compound, functional, remark, valence band offset ΔE_v (positive if lower in the second layer) [eV]
"junction between BiAlxY1−xO3 (x = 0.25) and KNbO3, strained to PbZr0.25Ti0.75O3 (001)", an ML model of a dielectric-dependent hybrid + SOC, this method failed a lab check, 0.90
"junction between β-(AlxGa1−x)2O3 (x = 0.125) and β-Y2O3, strained to β-Ga2O3 (001)", an ML model of a dielectric-dependent hybrid + SOC, this method failed a lab check, 0.05
"junction between BaxSr1−xHfO3 (x = 0.5) and BaxCa1−xZrO3 (x = 0.5), strained to KTaO3 (001)", an ML model of a dielectric-dependent hybrid + SOC, this method failed a lab check, 0.03
KTa0.25Nb0.75O3/PbSnO3 on SrTiO3(001), an ML model of a dielectric-dependent hybrid + SOC, this method failed a lab check, -0.61
"junction between NaSbO3 and LaGaO3, strained to La0.5Y0.5ScO3 (001)", an ML model of a dielectric-dependent hybrid + SOC, this method failed a lab check, -0.54
"junction between BaxPb1−xHfO3 (x = 0.5) and Ba0.5Pb0.5Hf0.5Ti0.5O3, strained to SrTiO3 (001)", an ML model of a dielectric-dependent hybrid + SOC, this method failed a lab check, 0.00
β-AlGaO3/β-Al0.25In0.25Ga1.5O3 on β-Al0.25In0.5Ga1.25O3(010), an ML model of a dielectric-dependent hybrid + SOC, this method failed a lab check, 0.00
"junction between SrSnxTi1−xO3 (x = 0.5) and PbTiO3, strained to KTa0.75Sb0.25O3 (001)", an ML model of a dielectric-dependent hybrid + SOC, this method failed a lab check, -1.44
"junction between β-AlInxGa1−xO3 (x = 0.25) and β-(InxGa1−x)2O3 (x = 0.125), strained to β-AlIn0.25Ga0.75O3 (010)", an ML model of a dielectric-dependent hybrid + SOC, this method failed a lab check, -0.06
"junction between KTaO3 and LaScO3, strained to NdScO3 (001)", an ML model of a dielectric-dependent hybrid + SOC, this method failed a lab check, -0.02
"junction between β-AlGaO3 and β-(AlxGa1−x)2O3 (x = 0.75), strained to β-Al0.5Ga1.5O3 (001)", an ML model of a dielectric-dependent hybrid + SOC, this method failed a lab check, 0.17
SrZr0.25Sn0.75O3/PbTiO3 on Ba0.5Ca0.5Hf0.75Ge0.25O3(001), an ML model of a dielectric-dependent hybrid + SOC, this method failed a lab check, -1.77
β-Al0.25In0.5Ga1.25O3/β-In0.25Ga1.75O3 on β-Ga2O3(−201), an ML model of a dielectric-dependent hybrid + SOC, this method failed a lab check, 0.23
LaAl0.25In0.75O3/BaZrO3 on SrTiO3(001), an ML model of a dielectric-dependent hybrid + SOC, this method failed a lab check, 0.59
"junction between β-(AlxGa1−x)2O3 (x = 0.625) and β-(AlxGa1−x)2O3 (x = 0.375), strained to β-Ga2O3 (−201)", an ML model of a dielectric-dependent hybrid + SOC, this method failed a lab check, -0.16
β-In0.25Ga1.75O3/β-Al1.25In0.5Ga0.25O3 on β-Al0.5Ga1.5O3(001), an ML model of a dielectric-dependent hybrid + SOC, this method failed a lab check, 0.10